Please note that all values here are machine-learned estimates of the indicated method's results, not actual calculations or measurements. Some random noise has been added.

Surrogate r²SCAN | an interstitial Cr atom at the boundary between Si(111) and a film of Lu3Si5 (remark: an idealized interface) | segregation energy per atom (most stable interface position minus a position inside the semiconductor) | about -1.7 eV
System: an overlayer of Ni(111) on ZrO2(100) (polar orthorhombic hafnia structure) with 7.8 atoms/nm² of S at the buried interface (remark: this method failed a lab check: a work of adhesion's change between two substrates); functional: surrogate r2SCAN+rVV10; film-substrate work of separation (including relaxation, with the impurity remaining on the surface where it is more stable): 0.4 J/m².
Surrogate HSE puts the incremental interstitial binding energy for O at an interstitial site trapped by a vacancy with three C on neighbouring lattice sites in diamond-cubic Ge (Fd-3m) (remark: all defects neutral) at 1.85 eV.
The sequential binding energy (energy with which the preformed neutral cluster holds one further neutral interstitial) obtained with surrogate HSE for a cluster of one N substituted next to a vacancy in diamond cubic Si (Fd-3m) after capturing one F atom in an interstitial position is about 3.0 eV.
When a P atom occupying an O lattice site neighboring C in an interstitial position in rutile (titania) is treated with surrogate HSE, the complex binding energy (neutral pair from neutral constituents, > 0 is attractive) is 0.8 eV.
Checked the surrogate r²SCAN energy of segregation (dopant at the optimal interface site minus dopant in the semiconductor) for the Mn interstitial at the interface between Pt2Sn3 and Si(111) (remark: an idealized interface) and got -1.48 eV.
The binding energy (energy cost of separating the pair) for neutral pair from neutral constituents obtained with surrogate HSE for Cl_N-S_N in h-BN (P63/mmc, No. 194) is 3.2 eV.
With the surrogate HSE functional, the binding energy E_b (energy cost of separating the pair) for neutral defects for the Li-Ti pair (Li_C–Ti_i) in cubic diamond (C) works out to 10.6 eV.
Surrogate HSE pairing energy (positive means attraction) for neutral pair from neutral constituents for the Se(As)-Fe(i) associate in CuAu-I ordered InGaAs2 (P-4m2, modeled as an ordered alloy): -0.1 eV.
Next is the defect in α-Ge made by adding the Cr_i defect to the vacancy-centred Zn4V cluster (remark: all defects neutral), where surrogate HSE puts the incremental interstitial binding energy at 2.0 eV.
Applied to a defect pair of P incorporated on the Ge sublattice and the Pd interstitial in zinc-blende Si$_{0.5}$Ge$_{0.5}$ (#216, chemically ordered alloy), surrogate HSE gives the E$_{bind}$ (neutral defects, energy cost of separating the pair) as 0.71 eV.
Method: surrogate r²SCAN; property: work of separation (relaxed separated slabs minus the joined interface, per unit area, with the impurity on its preferred side); structure: the Cu(111)/MoSi-terminated Mo3Si(001) (A15 structure) boundary decorated with an amount of O equivalent to 1/3 ML (remark: not checked against measurements); value: 1.5 J/m².
The value we adopt for the surrogate r²SCAN interfacial dopant segregation energy of a single Zr interstitial at the CoSi/Ge(100) interface (remark: an idealized interface) is -3.4 eV.
The table lists the surrogate r²SCAN minimum segregation energy (interface minus semiconductor interior, at the most favourable site) for substitutional B at an interface site in the Y3Ge5 (AlB2 type with ordered vacancies)/Si(111) stack (remark: an idealized interface) as -0.4 eV.
